Estimates for ideal, clean interfaces

Q: What does estimated r2SCAN+rVV10 give for TiSi2 (001) (Cmcm)/ZrRu (100)?
A: The work of separation is 4.53 J/m².

Q: What does estimated r2SCAN+rVV10 give for P6422 TaSi2(0001) on F-43m CdSe(111)A (remark: this method failed a lab check: work of separation)?
A: The work of separation is 1.23 J/m².

Task: estimate the estimated r2SCAN+rVV10 result for Ba2ZnAs2 (010)/LiI (100).
Answer: work of separation 0.38 J/m²

Q: What does estimated r2SCAN+rVV10 give for TiB2 (10-12)/Ta2Se (001)?
A: The work of separation is 1.31 J/m².

Q: What does estimated r2SCAN+rVV10 give for ZnSe (110)/PbZrO3 (100)?
A: The work of separation is 0.66 J/m².

Q: What does estimated r2SCAN+rVV10 give for HfGeO4 (001)/SiC2N4 (100)?
A: The work of separation is 1.21 J/m².

Task: estimate the estimated r2SCAN+rVV10 result for Ti3B4 (001)/MnPS3 (001) (remark: this method failed a lab check: work of separation).
Answer: work of separation 2.13 J/m²

Q: What does estimated r2SCAN+rVV10 give for a Pb (111)/IrO2 (100) stack (remark: this method has passed no lab check, and failed one on pairs that react)?
A: The work of separation is 1.81 J/m².

Q: What does estimated r2SCAN+rVV10 give for TiB2 (10-12)/AlN (10-10) (remark: this method failed a lab check: work of separation)?
A: The work of separation is 2.34 J/m².

Task: estimate the estimated r2SCAN+rVV10 result for SrNbO3 (010)/Ge (100) (remark: this method failed a lab check: work of separation).
Answer: work of separation 1.81 J/m²

Q: What does estimated r2SCAN+rVV10 give for SrHfO3 (101)/BaHfN2 (001)?
A: The work of separation is 2.81 J/m².

Task: estimate the estimated r2SCAN+rVV10 result for YZn (100)/trigonal SiO2 (01-11) (remark: this method failed a lab check: work of separation).
Answer: work of separation 2.62 J/m²

Q: What does estimated r2SCAN+rVV10 give for Pa-3 CuS2(100) on Pm-3m FeCo(110)?
A: The work of separation is 2.82 J/m².

Task: estimate the estimated r2SCAN+rVV10 result for Pd7Se2 (001)/Cu3VSe4 (100) (remark: this method failed a lab check: work of separation).
Answer: work of separation 1.43 J/m²

Q: What does estimated r2SCAN+rVV10 give for Cu3Al (100)/SnSb2Te4 (0001) (remark: this method failed a lab check: work of separation)?
A: The work of separation is 0.82 J/m².

Q: What does estimated r2SCAN+rVV10 give for MgF2 (100)/AgI (100)?
A: The work of separation is 0.27 J/m².

Q: What does estimated r2SCAN+rVV10 give for TaGe2 (0001)/rhombohedral Al2O3 (0001) (remark: this method failed a lab check: work of separation)?
A: The work of separation is 1.52 J/m².

Task: estimate the estimated r2SCAN+rVV10 result for Fe3O4 (100)/Cu3TaTe4 (100) (remark: this method failed a lab check: work of separation).
Answer: work of separation 0.83 J/m²

Task: estimate the estimated r2SCAN+rVV10 result for Y2BiO2 (001)/YRh2 (100).
Answer: work of separation 2.81 J/m²

Q: What does estimated r2SCAN+rVV10 give for Pd7Se4 (110)/Ru5Si3 (010)?
A: The work of separation is 3.15 J/m².

Task: estimate the estimated r2SCAN+rVV10 result for CuAl (10-1)/K2MgH4 (001) (remark: this method failed a lab check: work of separation).
Answer: work of separation 0.93 J/m²

Task: estimate the estimated r2SCAN+rVV10 result for Fm-3m Pd(111) on I4/mmm TaNi2(110).
Answer: work of separation 4.86 J/m²

Task: estimate the estimated r2SCAN+rVV10 result for I41/amd ScVO4(110) on P42/mnm MgTa2O6(100).
Answer: work of separation 2 J/m²

Task: estimate the estimated r2SCAN+rVV10 result for NiSb2 (010)/InSe (0001) (P63/mmc) (remark: this method failed a lab check: work of separation).
Answer: work of separation 0.26 J/m²